These calculated values have been blurred a little, so none is exact

approximate HSE run on ferroelectric orthorhombic hafnium oxide, complex of nitrogen replacing oxygen and tantalum replacing hafnium (remark: some electrons of N_O–Ta_Hf(-4) may be the host's own; some electrons of Ta_Hf(-3) may be the host's own) finished: E_b (energy cost of separating the pair) for (N_O–Ta_Hf)^4- from N_O^- + Ta_Hf^3- = -0.56 eV